Properties predicted by machine learning (not first-principles results).

Formula & Space group & Theory & Modulus of rigidity [GPa] \\
\hline
NbFe$_{7}$Si$_{2}$ (niobium iron silicide) & P$\bar{4}$2$_{1}$m & ML-r2SCAN meta-GGA & 72 \\
SrCuLi intermetallic & P$\bar{3}$m1 & ML-r2SCAN meta-GGA & 9 \\
SrSb$_{2}$O$_{6}$ (strontium metaantimonate) & P$\bar{3}$1m & ML-r2SCAN meta-GGA & 51 \\
K3CaNp2O9 & P-3m1 & ML-r2SCAN meta-GGA & 49 \\
NpAs2 & P4/nmm & ML-r2SCAN meta-GGA & 49 \\
CuHg$_{2}$VS$_{4}$ (copper mercury vanadium sulfide) & I$\bar{4}$ & ML-r2SCAN+rVV10 & 17 \\
HfLu$_{4}$Zn$_{3}$ intermetallic & P4/mmm & ML-r2SCAN meta-GGA & 44 \\
Si2Ni5MoPt6 & Cmmm & ML-r2SCAN meta-GGA & 90 \\